ML-r2SCAN gives a (010)-oriented surface of orthorhombic FeTe₂ in Pnnm (from the bulk band edges) an ionization potential of 4.6 eV.
ML-r2SCAN+rVV10 predicts that the (001) surface of CsCuO4 in P212121 (from the bulk band edges) has an ionization potential of 5.2 eV.
ML-r2SCAN+rVV10 gives the (0001) surface of Sc4As2S3 in P-3m1 (from the bulk band edges) an ionization potential of 6.2 eV.
ML-r2SCAN gives a (011)-oriented surface of triclinic CrWF₇ in P1̄ (from the bulk band edges) an ionization potential of 7.0 eV.
ML-r2SCAN predicts that a (001)-oriented surface of monoclinic RaSeO₃ in P2₁/c (from the bulk band edges) has an ionization potential of 5.6 eV.
ML-r2SCAN predicts that a (100)-oriented surface of monoclinic RbNdP₄O₁₂ in P2₁/c (from the bulk band edges) (remark: 4f levels left out) has an ionization potential of 7.7 eV.
ML-HSE06 predicts that a (100)-oriented surface of monoclinic K₂ZrGe₂O₆ in C2/m (from the bulk band edges) has an ionization potential of 4.8 eV.
ML-HSE06 predicts that a (011̄3)-oriented surface of trigonal Ba₃CaOs₂O₉ in P3̄m1 (from the bulk band edges) has an ionization potential of 5.0 eV.
ML-r2SCAN gives a (001)-oriented surface of monoclinic Sr₂ZnAsN in P2₁/m (from the bulk band edges) an ionization potential of 2.3 eV.
ML-r2SCAN+U predicts that the (110) surface of CoF2 in P42/mnm (from the bulk band edges) has an ionization potential of 7.6 eV.
ML-r2SCAN+U predicts that a (101̄)-oriented surface of monoclinic Ba₃LaCoO₆ in P2 (from the bulk band edges) has an ionization potential of 3.2 eV.
ML-HSE06 predicts that a (010)-oriented surface of monoclinic C₈H₈CoN₄O₂Mo₂ in P2₁/c (from the bulk band edges) has an ionization potential of 5.7 eV.